Values estimated by a neural network.

| compound | functional | ΔG<sub>seg</sub> at grain boundaries [eV] |
|---|---|---|
| Tc in Co at 550 K | ML-r²SCAN | -0.24 |
| Ca in Ir at 800 K | ML-r²SCAN | -1.47 |
| Ni host with Mo solute at T = 600 K | ML-r²SCAN | -0.28 |
| Mg in Mo at 600 K | ML-r²SCAN | -0.52 |
| Mo in Rh at 700 K | ML-r²SCAN | -0.16 |
| Co host with Ge solute at T = 550 K | ML-r²SCAN | -0.33 |
| Cu host with P solute at T = 550 K | ML-r²SCAN | -0.87 |
| Ag host with Zr solute at T = 600 K | ML-r²SCAN | -0.14 |
| Ru host with Ni solute at T = 500 K | ML-r²SCAN | -0.38 |
| C in W at 800 K | ML-r²SCAN | -2.80 |
| Cu host with P solute at T = 750 K | ML-r²SCAN | -0.84 |
| Mo host with Cd solute at T = 600 K | ML-r²SCAN | -1.01 |